Surrogate-model predictions

Fd-3m Bi2Ru2O7(111) on C2/c SrSiO3(10-1) by ML-r2SCAN+rVV10 (remark: this method failed a lab check: work of separation) → work of separation 1.1 J/m^2
Im-3m Li(111)/P6/mmm LaGa2(10-12) stack by ML-r2SCAN+rVV10 → work of separation 1.82 J/m^2
I4/mmm Na2HgO2(001)/I4/mmm Sr2ZnN2(001) stack by ML-r2SCAN+rVV10 → work of separation 0.63 J/m^2
P212121 Ag2GeO3(001) on R-3c MgCO3(10-14) by ML-r2SCAN+rVV10 → work of separation 0.98 J/m^2
Fm-3m NbC(100)/P4/mmm FePd(101) stack by ML-r2SCAN+rVV10 → work of separation 2.59 J/m^2
P6_3/mmc PdTe(10-10)/Im-3m W(100) stack by ML-r2SCAN+rVV10 → work of separation 3.21 J/m^2
Pnma NiGe(001)/Fm-3m InTe(100) stack by ML-r2SCAN+rVV10 → work of separation 1.02 J/m^2
Pbcn Mo2C(101)/P-3m1 HfS2(0001) stack by ML-r2SCAN+rVV10 (remark: this method failed a lab check: work of separation) → work of separation 1.68 J/m^2